Estimated by a model fitted to DFT

At the ML-r²SCAN+rVV10 level, I4/mcm CoSn2(101) on P4mm BaTiO3(100) (remark: this method failed a lab check: work of separation) shows a W_sep of 0.78 J/m2.

At the ML-r²SCAN+rVV10 level, Tc(0001) covered by Ru(0001) shows a W_sep of 6.23 J/m2.

According to ML-r²SCAN+rVV10, Li3TaO4(001) covered by monoclinic Ga2O3(100) has a W_sep of 1.81 J/m2.

According to ML-r²SCAN+rVV10, P63/mmc Nb4AlC3(0001) on P-62m Pd2Si(11-21) has a W_sep of 3.95 J/m2.

According to ML-r²SCAN+rVV10, TeO2(100) covered by GaF3(01-12) has a W_sep of 0.41 J/m2.

According to ML-r²SCAN+rVV10, CsHgF3(110) covered by cubic CsPbBr3(110) has a W_sep of 0.67 J/m2.

At the ML-r²SCAN+rVV10 level, PaIr3(100) covered by Zr5Al3C(10-10) shows a W_sep of 5.45 J/m2.

At the ML-r²SCAN+rVV10 level, a film of Hf(0001) on WB(112) (α-MoB structure) (remark: this method has passed no lab check, and failed one on pairs that react) shows a W_sep of 4.76 J/m2.

According to ML-r²SCAN+rVV10, Ti3InN(111) covered by β-W(111) has a W_sep of 4.64 J/m2.

At the ML-r²SCAN+rVV10 level, Ni3S2(10-11) covered by PrMg(100) shows a W_sep of 2.97 J/m2.

According to ML-r²SCAN+rVV10, Ti2AlN(0001) covered by FeRh(100) has a W_sep of 4.35 J/m2.

At the ML-r²SCAN+rVV10 level, Cu2CdGeTe4(110) covered by InTe(110) (remark: this method failed a lab check: work of separation) shows a W_sep of 0.65 J/m2.

At the ML-r²SCAN+rVV10 level, BaBr2(100) covered by ThGe(100) (remark: this method failed a lab check: work of separation) shows a W_sep of 0.55 J/m2.

According to ML-r²SCAN+rVV10, P4/nmm WO3(001) on C2/c LiTa3O8(110) has a W_sep of 0.15 J/m2.

According to ML-r²SCAN+rVV10, Fm-3m TiN(100) on Pnma MoGe2(001) has a W_sep of 2.25 J/m2.

According to ML-r²SCAN+rVV10, BaMoO4(001) covered by LiCl(100) has a W_sep of 0.44 J/m2.